These calculated values have been blurred a little, so none is exact

| Crystal | Symmetry | System | Functional | Remark | Result |
|---|---|---|---|---|---|
| sapphire (Al2O3) | - | Ge on Al's site next to a vacancy of O | approximate HSE06 | Ge_Al–v_O can rearrange into a lower defect | transition level below conduction band (+1/0) 2.71 eV |
| polar orthorhombic HfO2 | - | Si-on-Hf substitution adjacent to one La atom in place of a host Hf atom | approximate HSE06 | the host may rearrange around La_Hf–Si_Hf(+1) | +1/0 thermodynamic level below the CBM 5.28 eV |
| α-quartz SiO2 | P3221 | substitutional B on the Si site paired with a single Na interstitial at nearest-neighbour distance | approximate HSE06 | the host may rearrange around B_Si–Na_i(-2); some electrons of B_Si–Na_i(-2) may be the host's own | 0/-2 transition level relative to the CBM (downward) 0.77 eV |